However they are worded, all statements below give machine-learned estimates of the named method's results, not calculations or measurements. Some random noise has been added.

The ML-predicted r2SCAN energy of segregation (dopant at the optimal interface site minus dopant in the semiconductor) for an interface between Zn (hcp) and SiGe(110) containing a substitutional B atom (remark: an idealized interface) is -0.32 eV.
For the best-site segregation energy (interface minus semiconductor interior) of the amorphous Sc0.9Hf0.1O1.55/Si(001) heterointerface hosting the S-on-Si substitution (remark: an idealized interface; a learned potential made the glass), ML-predicted r2SCAN yields -1.4 eV.
ML-predicted r2SCAN solute segregation energy (energy with the dopant at its preferred interface site less that with it in the semiconductor) for one As atom in place of a host Si atom in the interfacial region of LaSn3/Si(001) (remark: an idealized interface): -1.0 eV.
Using ML-predicted r2SCAN, we find that the segregation energy (dopant energy at the best interface site minus that inside the semiconductor) for CuAl2 on Si(001) with the Mg_Si substitutional defect at the interface (remark: an idealized interface) is -2.7 eV.
